Surrogate-model predictions

surrogate HSE06 gives Nb occupying one Zr site as a nearest neighbour of Ag occupying one Zr site in zircon (ZrSiO4) a pair binding energy at total charge -2 of 1.06 eV.